Predictions of a model fitted to DFT:

Crystal & Space group & Functional & Remark & Result \\
\hline
Fe7Bi4 & P-6m2 & ML-r²SCAN & - & mass per unit volume 9.8 g/cm^3 \\
ScRh6Cu & P4/mmm & ML-r²SCAN & - & ε$_{2}$ at 1.25 eV excluding the intraband (Drude) term 56.9 \\
AuAgAl & P4/nmm & ML-r²SCAN & - & volume-normalized absorption cross section of a small nanosphere in water (400–700 nm) 16.7 μm²/μm³ \\
Pt(001) on HfGeO4(112) (scheelite structure) & - & ML-r2SCAN+rVV10 & this method failed a lab check & contact angle θ 109 deg \\